β-ZnC2O4, Cl_O defect
functional: ML-r2SCAN with HSE06 band edges
remark: further charges may be stable
(0/-1) charge transition level above the VBM: 4.41 eV

a-(ZrO2)0.773(Ta2O5)0.136(CaO)0.091
functional: ML-r2SCAN+rVV10
remark: a learned potential made the glass
Young's modulus (Y): 123 GPa

Co [P6_3/mmc], isolated Pd solute atom
functional: ML-r2SCAN meta-GGA
dissolution energy from the elemental solute: 0.40 eV

crystalline NbRh on amorphous Al2O3 with 2 O/nm² between them
functional: ML-r2SCAN meta-GGA
remark: a learned potential made the glass; this method failed a lab check
effective work function of the metal on the dielectric: 4.36 eV

Zn8(SO)(O2)7 [R3]
functional: ML-r2SCAN+rVV10
remark: without LO-TO splitting
highest optical phonon frequency at Γ: 935 cm⁻¹

CsRbPb2Sb2 [P-3m1]
functional: ML-r2SCAN+rVV10
formation energy per atom: -0.41 eV per atom

a-Al0.86Si0.08Zr0.06O0.87N0.47
functional: ML-r2SCAN+rVV10
remark: a learned potential made the glass
Young's modulus (Y): 181 GPa

interface between MnCu2Al and In2AsP(001)
functional: ML-r2SCAN meta-GGA
interfacial energy per unit area (γ_int): 1.08 J m⁻²

AlGaN (Al content 25%)/InGaN (In content 37.5%) interface grown on AlN(10−10)
functional: ML-HSE06 + spin-orbit coupling
remark: this method failed a lab check
valence band offset ΔEv (positive if lower in In0.375Ga0.625N): -0.66 eV

CsH2I3O9 [P1]
functional: ML-r2SCAN meta-GGA
electron band mass: 1.99 m0

Mn2GaCr3Se8 [R-3m]
functional: ML-r2SCAN and HSE06
total (electronic + ionic) dielectric constant: 12.0

CaRhIn(10-10) slab [P-62m]
functional: ML-r2SCAN meta-GGA
electron work function: 3.03 eV

LaRh5As2 [Immm]
functional: ML-r2SCAN meta-GGA
free-carrier plasma frequency: 3.48 eV

Sr2ScTaO6 [R3]
functional: ML-r2SCAN meta-GGA
high-frequency dielectric constant: 4.22

MgIr4Zn2Ga [P4/mmm]
functional: ML-r2SCAN meta-GGA
G: 103 GPa

Ag39Sn4Pb2(20-3) slab [C2/m]
functional: ML-r2SCAN meta-GGA
electron work function: 4.35 eV

Ag2IrO5 [C2/c]
functional: ML-r2SCAN meta-GGA
G: 36.3 GPa

β-Ga2O3/β-(Al0.125Ga0.875)2O3 interface grown on β-Al0.25Ga1.75O3(010)
functional: an ML model of a dielectric-dependent hybrid + spin-orbit coupling
remark: this method failed a lab check
valence band offset ΔEv (positive if lower in β-Al0.25Ga1.75O3): -0.03 eV

ZrCr2 on diamond(110)
functional: ML-r2SCAN with HSE06 band edges
remark: this method failed a lab check
Schottky barrier height for electrons: 4.08 eV

monolayer ZrSe2 on W(110)
functional: ML-r2SCAN+rVV10 with HSE06 band edges
remark: this method failed a lab check
Schottky barrier height for electrons: 0.37 eV

a-(Na2O)0.282(GeO2)0.474(HfO2)0.244
functional: ML-r2SCAN with HSE06's shift
remark: a learned potential made the glass; this method failed a lab check
predicted Tauc-plot optical bandgap: 4.63 eV

BiCuTiO4 [P21/c]
functional: ML-r2SCAN+rVV10
electron band mass: 0.92 m0

Nd6Sn2PbO15 [Pnma], Ca_Nd defect
functional: an ML model of the study of a defect (r2SCAN, against HSE06's band edges, with one trapped carrier's self-interaction removed)
remark: further charges may be stable
defect formation energy at mid-gap under the most favorable growth conditions: 0.83 eV

C4H3Cl2NS [P2_1/c]
functional: ML-HSE06 hybrid DFT
predicted band gap: 3.92 eV

Ra2TiCeO6 [R-3]
functional: ML-HSE06 hybrid DFT
predicted band gap: 3.93 eV

amorphous La61Hf28Si11 oxide
functional: ML-r2SCAN with HSE06's shift
remark: a learned potential made the glass; this method failed a lab check
predicted Tauc-plot optical bandgap: 5.44 eV

a-As33Sb12Se55 (at.%)
functional: ML-r2SCAN+D3
remark: a learned potential made the glass
formation energy per atom (ΔEf): -0.05 eV per atom

CuBiSb [C2]
functional: ML-r2SCAN+rVV10
predicted band gap: 0.00 eV

Zr9P2H12O17 [Pmmn]
functional: ML-r2SCAN meta-GGA
bulk modulus B: 90 GPa

LaSnSbO6 [P-31c], (11-20) surface, from the bulk band edges
functional: ML-HSE06 hybrid DFT
ionization energy: 8.41 eV

bcc Ag, isolated Ir solute atom
functional: ML-r2SCAN meta-GGA
dissolution energy from the elemental solute: 1.69 eV

Y3Ge2Te [Pmmn], (201) surface
functional: ML-r2SCAN+rVV10
electron work function: 3.69 eV